Predictions of a model fitted to DFT for known or invented materials (not first-principles results):

According to ML-r²SCAN+rVV10, Na₃UGe₂Se₆ (space group C2/m) has a phonon zero-point energy E_ZP of 22.9 meV atom⁻¹.
At the ML-r²SCAN level, SrGe₂O₃S₂ (space group P2₁/c) shows a phonon zero-point energy E_ZP of 58.2 meV atom⁻¹.
According to ML-r²SCAN, CeHfO₄ (space group I4₁/a) has a phonon zero-point energy E_ZP of 59.7 meV atom⁻¹.
According to ML-r²SCAN+rVV10, Rb4(P2Se6)3 (space group C2) has a phonon zero-point energy E_ZP of 30.9 meV atom⁻¹.